These calculated values have been blurred a little, so none is exact

* rhombohedral LaAlO3, N-on-O substitution immediately neighbouring the F_O substitutional defect: approximate HSE06 binding energy for all-neutral constituents 3.57 eV
* monoclinic HfO2 in P21/c, Sc_Hf substitution beside substitutional fluorine on the oxygen sublattice: approximate HSE06 pair binding energy at total charge +1 0.43 eV
* alpha-Al2O3 in R-3c, Cl on O's site next to interstitial O: approximate HSE06 (remark: at or just beyond a band edge in HSE06) (-1/-3) level measured from the valence band maximum 8.01 eV
* 4H-SiC, S_C-O_i complex: approximate HSE06 E_B (neutral) 2.63 eV
* monoclinic ZrO2, V_O-V_Zr pair: approximate HSE06 (remark: the host may rearrange around v_O–v_Zr(+2); a lower state of v_O–v_Zr(+2) may be missing; the host may rearrange around v_O–v_Zr(+1)) (+2/+1) level measured from the valence band maximum 0.78 eV
* anatase TiO2, +3 state of Cl_O + V_O complex: approximate r2SCAN (remark: The r2SCAN search in 96 sites also met a path whose top is at only about 1.5 eV) long-range migration barrier (in all three dimensions) 1.79 eV
* bulk hexagonal BN, N at a site normally held by B in the first coordination shell of O at a site normally held by N: approximate HSE06 charge-conserving binding energy for N_B(0) + O_N(0) → N_B–O_N(0) 3.37 eV
* diamond cubic Si in Fd-3m, Ni_i defect directly beside In occupying one Si site: approximate HSE06 (0/-1) level measured from the valence band maximum 1.05 eV
* α-quartz SiO2, C on Si's site next to N on O's site: approximate HSE06 binding energy (positive if they attract) (C_Si(0) + N_O(-1) → C_Si–N_O(-1)) 0.38 eV
* cubic InP in F-43m, N_P-Si_In pair: approximate HSE06 binding energy with the Fermi level at the valence band's top 0.07 eV